Machine-learning estimates, not calculations

| formula | case | functional | binding energy (positive if they attract) (Be_Al(-1) + Be_i(+2) → Be_Al–Be_i(+1)) [eV] |
|---|---|---|---|
| AlN | beryllium-beryllium pair (Be_{Al}–Be_{i}) | estimated HSE06 | 2.28 |